Estimated by a model fitted to DFT

Within ML-predicted r2SCAN+rVV10, cubic ZnS(100) grown on K2Pt(110) is found to have an interface separation energy of 0.86 J m-2. Within ML-predicted r2SCAN+rVV10, ZrPtGe(001) grown on PdSi(101) is found to have an interface separation energy of 2.96 J m-2. Within ML-predicted r2SCAN+rVV10, R-3m CaCN2(11-20) on I41/amd TbAsO4(100) is found to have an interface separation energy of 0.91 J m-2. Mn2Au(110) grown on Ru5Si3(100) was studied in ML-predicted r2SCAN+rVV10, where its interface separation energy equals 3.52 J m-2. P63/mmc Co(0001) on P63mc InN(0001)B was studied in ML-predicted r2SCAN+rVV10 (remark: this method failed a lab check: work of separation), where its interface separation energy equals 3.21 J m-2. Within ML-predicted r2SCAN+rVV10, Fm-3m SrO(100) on P-421m AgYTe2(001) is found to have an interface separation energy of 0.71 J m-2. Pm-3m YMg(110) on P6/mmm SrAg5(11-21) was studied in ML-predicted r2SCAN+rVV10, where its interface separation energy equals 1.9 J m-2. Pt5Se4(001) grown on LiTl(100) was studied in ML-predicted r2SCAN+rVV10, where its interface separation energy equals 2.03 J m-2.